Q: What does ML-PBEsol give for the (103) facet of tetragonal TiW (space group P4/nmm)?
A: The WF is 4.5 eV.

Task: estimate the ML-HSE06 result for the Mn(Cu) defect in tetragonal AgCuHgSiSe4 (space group I-4) (remark: further charges may be stable).
Answer: (+1/0) charge transition level above the VBM 0.8 eV

Q: What does ML-r2SCAN+rVV10 with HSE06 band edges give for a bcc Cs(110)/tetragonal CdGeAs2(100) stack (remark: this method failed a lab check)?
A: The electron Schottky barrier is -0.1 eV.

Task: estimate the ML-r2SCAN result for V64Al31C32Sb (space group P-6m2).
Answer: free-carrier plasma frequency 2.0 eV

Task: estimate the ML-r2SCAN with HSE06's shift result for amorphous Ta43Sr42Si15 oxide (remark: a learned potential made the glass; this method failed a lab check).
Answer: estimated optical band gap E_g from the Tauc plot 5.2 eV

Q: What does ML-r2SCAN+rVV10 give for Pnma YAlO3(001) on Fd-3m Ge(110) (remark: this method failed a lab check)?
A: The ideal work of separation (W_sep) is 1.3 J/m^2.

Task: estimate the ML model of the study of a defect (r2SCAN, against HSE06's band edges) result for the N(O) defect in monoclinic MgAu2HfO4 (space group P2/m) (remark: further charges may be stable).
Answer: defect formation energy (DFE) with E_F at the center of the band gap, under defect-favoring growth conditions 3.8 eV

Q: What does ML-r2SCAN give for Mg2Sc7TiN4 (space group Pmm2)?
A: The bulk modulus B is 89 GPa.

Task: estimate the ML-r2SCAN result for monoclinic ZrS2O6 (space group C2/c) (remark: without LO-TO splitting).
Answer: highest phonon wavenumber at q = 0 (without LO–TO splitting) 1123 cm-1

Task: estimate the ML-r2SCAN with HSE06 band edges result for YIn on SiGe(001) (remark: this method failed a lab check).
Answer: electron Schottky barrier 0.3 eV

Task: estimate the ML-r2SCAN+rVV10 result for Be2PN3 (space group Cc) (temperature: 300).
Answer: lattice contribution to the thermal conductivity at 300 K (directional average, single isotope per element, r2SCAN + BTE) 150 W/m-K

Q: What does ML-r2SCAN give for Ba3CaPb2O9 (space group P63/mmc)?
A: The conduction-band effective mass is 1.1 m_0.

Task: estimate the ML-r2SCAN+rVV10 result for tetragonal Zr4BN3 (space group I4/mmm).
Answer: estimated band gap 0.0 eV

Task: estimate the ML-r2SCAN result for Co and Mg on each other's sites in Ca3Mg10Ta2Co3Pt18 (space group Fm-3m) (charge: 0).
Answer: close anti-site pair energy 0.4 eV

Task: estimate the ML-r2SCAN+rVV10 result for cubic PbSe(100)/B3 BeTe(110) (remark: this method failed a lab check).
Answer: ideal work of separation (W_sep) 0.3 J/m^2

Q: What does ML-r2SCAN with HSE06 band edges give for the Cr(W) defect in tetragonal Ba2CaWO6 (space group I4/m) (at the allowed chemical potentials that minimize its formation energy) (remark: further charges may be stable)?
A: The formation energy for E_F in the middle of the band gap is 0.7 eV.